Surrogate-model predictions

According to estimated HSE06, a Be_i interstitial beside a Sr atom occupying a Zr site in monoclinic ZrO2 (space group P21/c) has a binding energy with the Fermi level at mid-gap of 1.16 eV.